Estimates from a network trained on simulations:

When an In<sub>0.6875</sub>Al<sub>0.3125</sub>As<sub>0.3125</sub>P<sub>0.6875</sub>/In<sub>0.75</sub>Ga<sub>0.25</sub>As<sub>0.9375</sub>P<sub>0.0625</sub> heterostructure, strained to AlAs<sub>0.5</sub>P<sub>0.5</sub> (110) is calculated with ML-HSE06 with spin–orbit coupling (remark: this method failed a lab check), the electron barrier from the first layer into the second is -0.46 eV. When Al0.1875Ga0.8125As0.875P0.125/Al0.9375Ga0.0625As on Al0.375Ga0.625P(001) is calculated with ML-HSE06 with spin–orbit coupling (remark: this method failed a lab check), the electron barrier from the first layer into the second is -0.44 eV.